Machine-learning estimates, not calculations

crystal; space group; case; method; remark; (1−/2−) double acceptor level above the valence band [eV]
monoclinic zirconia; No. 14; Mg_Zr-Cr_i associate; ML-HSE06 hybrid DFT; shallow levels aren't counted; 4.48